Rb3DyV2O8 in P-3m1
functional: ML-DFT-r2SCAN
ε(0): 12

PuPdPt in Pnna, (101) surface
functional: ML-DFT-r2SCAN
vacuum work function: 3.3 eV

ZnBeS<sub>2</sub> in Pmc2<sub>1</sub>, #26, As substituting for S
functional: an ML model of the study of a defect (r2SCAN+rVV10, against HSE06's band edges, with one trapped carrier's self-interaction removed)
remark: further charges may be stable
defect formation energy at mid-gap under the most favorable growth conditions: 0.6 eV

BaCa<sub>3</sub>Cd<sub>2</sub>Co<sub>7</sub>F<sub>26</sub> in P-1, #2
functional: ML-r2SCAN+U
remark: without LO-TO splitting
highest Γ-point phonon frequency: 491 cm^-1

Sr<sub>2</sub>InTaO<sub>6</sub> in R3, #146, T = 300 K
functional: ML-DFT-r2SCAN
κ<sub>lat</sub> without phonon-isotope scattering: 4 W/mK

melt-quenched amorphous Te<sub>51</sub>Sb<sub>41</sub>Si<sub>8</sub>
functional: ML-DFT-r2SCAN
remark: a learned potential made the glass
ε(0): 32

HfTi<sub>5</sub>Zn<sub>6</sub> in Immm, #71
functional: ML-DFT-r2SCAN
heat of formation: -0.2 eV per atom

SnS<sub>2</sub> monolayer/TiN(100) interface
functional: ML-r2SCAN+rVV10
energy per unit area to separate the interface into unrelaxed slabs: 1.2 J m⁻²

Cs<sub>2</sub>CuAl<sub>4</sub>Pb<sub>2</sub> in I4/mmm, #139
functional: ML-r2SCAN+rVV10
estimated bandgap energy: 0.0 eV

YH<sub>2</sub>/Si(001) Schottky contact, with interfacial Se
functional: ML-r2SCAN with HSE06 band edges
remark: this method failed a lab check
Φ<sub>Bn</sub>: 0.1 eV

KUBr<sub>6</sub> in Cc, #9
functional: ML-r2SCAN+rVV10
bulk modulus B<sub>0</sub>: 12 GPa

Ca16ReB6N17 in Pm
functional: ML-DFT-r2SCAN
bulk modulus B<sub>0</sub>: 83 GPa

ZnSe/Al0.5625Ga0.4375As0.75P0.25 on Ge(001)
functional: ML-HSE06+SOC
remark: this method failed a lab check
valence band lineup (ZnSe measured from Al<sub>0.5625</sub>Ga<sub>0.4375</sub>As<sub>0.75</sub>P<sub>0.25</sub>): -0.6 eV

Hf3Ta2Zn4Pt3 in Cmcm
functional: ML-DFT-r2SCAN
free-carrier plasma frequency: 2.9 eV

Na<sub>4</sub>ZnW<sub>2</sub>O<sub>9</sub> in P2<sub>1</sub>/c, #14
functional: ML-r2SCAN+U and HSE06
ε(0): 11

Li2TcF6 in P-31m, F on Tc's site, in the growth that favours it most
functional: ML-r2SCAN with HSE06 band edges
remark: further charges may be stable
midgap formation energy: 5.5 eV

pyrochlore Sc<sub>2</sub>Mn<sub>2</sub>O<sub>7</sub> (111)
functional: ML-r2SCAN+U
valence band maximum below the vacuum level: 6.4 eV

CdMg<sub>3</sub>O<sub>4</sub> in Imm2, #44
functional: ML-DFT-r2SCAN
heat of formation: -2.4 eV per atom

As impurity in Pt at T = 650 K
functional: ML-DFT-r2SCAN
free energy of solute segregation to grain boundaries: -0.7 eV

amorphous Ga0.6Sc0.4O1.29N0.14 on 4H-SiC
functional: ML-r2SCAN with hybrid band edges
remark: a learned potential made the glass; this method failed a lab check
conduction band lineup (Ga<sub>0.6</sub>Sc<sub>0.4</sub>O<sub>1.29</sub>N<sub>0.14</sub> measured from 4H-SiC): -0.2 eV

InSe monolayer/AuIn<sub>2</sub>(111) interface
functional: ML-r2SCAN+rVV10
energy per unit area to separate the interface into unrelaxed slabs: 0.3 J m⁻²

Er2Mo3Pt in P4/mmm, (001) surface
functional: ML-DFT-r2SCAN
vacuum work function: 3.5 eV

SbB<sub>5</sub>O<sub>10</sub> in P2<sub>1</sub>/c, #14
functional: ML-DFT-HSE06
estimated bandgap energy: 5.6 eV

TlUSe<sub>2</sub>F in P2<sub>1</sub>/m, #11
functional: ML-r2SCAN+rVV10
conduction-band effective mass: 8 m₀

BiSb3S6 in P21/m, S on Bi's site, in the growth that favours it most
functional: ML-r2SCAN+rVV10 with HSE06 band edges
remark: further charges may be stable
midgap formation energy: 0.9 eV

LiNbO3 in R-3, F on O's site
functional: ML-DFT-HSE06
remark: further charges may be stable
(+1/0) charge transition level above the VBM: 4.2 eV

CuBr<sub>2</sub> in Pnma, #62
functional: ML-r2SCAN+rVV10
bulk modulus B<sub>0</sub>: 21 GPa

ScP<sub>2</sub>O<sub>7</sub> in P2<sub>1</sub>, #4, migration of the P vacancy, ion charge: 2, path: the easiest
functional: ML-r2SCAN on a learned potential's paths
migration energy barrier: 1.7 eV

ZrTaONSe<sub>2</sub> in P2<sub>1</sub>, #4
functional: ML-r2SCAN+rVV10
shear modulus of elasticity: 61 GPa

BeSe in P6<sub>3</sub>mc, #186, Be diffusing interstitially, ion charge: 2, path: the easiest
functional: ML-HSE06 on a learned potential's paths
migration energy barrier: 0.4 eV

BaTm<sub>2</sub>O<sub>4</sub> in Cmcm, #63, Cu substituting for Tm
functional: an ML model of the study of a defect (r2SCAN, against HSE06's band edges)
remark: further charges may be stable
defect formation energy at mid-gap under the most favorable growth conditions: 0.9 eV

RhPd<sub>2</sub>Cu in P4/mmm, #123
functional: ML-DFT-PBEsol
estimated bandgap energy: 0.0 eV